Neural-network predictions for real and hypothetical materials (not simulated directly):

Compound & Space group & Theory & Photon energy hν at the 10 per micron onset of direct absorption [eV] \\
\hline
CsKO3Zr & C2/c, monoclinic & ML-r2SCAN shifted to the HSE06 gap & 6.1 \\
cadmium(II) iodide (CdI2) & R-3m, rhombohedral & ML-r2SCAN+rVV10 shifted to the HSE06 gap & 4.1 \\
K2CuPt2O6 & C2/m & ML-r2SCAN+U shifted to the HSE06 gap & 3.9 \\
C27H34As6RuSi3 & R3 & ML-r2SCAN+rVV10 shifted to the HSE06 gap & 4.0 \\
platinum(IV) sulfate (Pt(SO4)2) & C2/m, monoclinic & ML-r2SCAN+rVV10 shifted to the HSE06 gap & 4.1 \\
BO3Te3Y3 & P-1, triclinic & ML-r2SCAN shifted to the HSE06 gap & 2.4 \\
Na3PO4 & P4/mbm & ML-r2SCAN shifted to the HSE06 gap & 8.0 \\
NaSiBO4 & Cc & ML-r2SCAN shifted to the HSE06 gap & 9.2 \\
F4NiZn & I41md, tetragonal & ML-r2SCAN+U shifted to the HSE06 gap & 7.3 \\
CaTaO2N & P21/c & ML-r2SCAN shifted to the HSE06 gap & 3.0 \\
MoO6Sr3 & P21/c, monoclinic & ML-r2SCAN shifted to the HSE06 gap & 4.1 \\
Cs2O5Pb2S & Amm2, orthorhombic & ML-r2SCAN shifted to the HSE06 gap with spin–orbit coupling & 3.6 \\
Cl11In5K2Sc & Cm, monoclinic & ML-r2SCAN+rVV10 shifted to the HSE06 gap & 2.8 \\
CoCu2O7Sr2Y & Pmmm, orthorhombic & ML-r2SCAN+U shifted to the HSE06 gap & 2.7 \\
C28H32CdBi2O4P2S4 & P-1 & ML-r2SCAN+rVV10 shifted to the HSE06 gap & 3.6 \\
TiRuO4 & C2/m & ML-r2SCAN+U shifted to the HSE06 gap & 2.1 \\
HfK2Lu2O3S3 & C2/m, monoclinic & ML-r2SCAN shifted to the HSE06 gap & 4.6 \\
As2Cu2O8Sr & R-3, rhombohedral & ML-r2SCAN shifted to the HSE06 gap & 4.2 \\
Br2Cl2MnRb2 & Cmmm, orthorhombic & ML-r2SCAN+U+rVV10 shifted to the HSE06 gap & 5.7 \\
FO12P3Pb5 & Pm, monoclinic & ML-r2SCAN shifted to the HSE06 gap with spin–orbit coupling & 4.9 \\
Lu(CrO4)(OH) & P21/c & ML-r2SCAN shifted to the HSE06 gap & 4.2 \\
MgMn2S14Y6 & P3, trigonal & ML-r2SCAN shifted to the HSE06 gap & 1.6 \\
As2Ba4Se & Fd-3m, cubic & ML-r2SCAN+rVV10 shifted to the HSE06 gap & 2.5 \\
BiS3Sc & P21/m, monoclinic & ML-r2SCAN+rVV10 shifted to the HSE06 gap & 2.8 \\
AsKO6W & Ima2, orthorhombic & ML-r2SCAN shifted to the HSE06 gap & 4.7 \\
Ag2O9Ti4 & C2/m, monoclinic & ML-r2SCAN shifted to the HSE06 gap & 4.0 \\
Ca2O6Tl3U & C2/m, monoclinic & ML-r2SCAN+rVV10 shifted to the HSE06 gap & 3.8 \\
Ni3O7P2 & P-1, triclinic & ML-r2SCAN+U shifted to the HSE06 gap & 4.9 \\
CoO6PbSb & P-31c, trigonal & ML-r2SCAN shifted to the HSE06 gap & 2.7 \\
Cu2Rb2S11Sn3Te2 & P-1, triclinic & ML-r2SCAN+rVV10 shifted to the HSE06 gap & 2.6 \\
Rb2Se5Ti2 & C2/c, monoclinic & ML-r2SCAN+rVV10 shifted to the HSE06 gap & 2.0 \\
Li4Ba3Ge2N6 & C2/m & ML-r2SCAN shifted to the HSE06 gap & 3.7 \\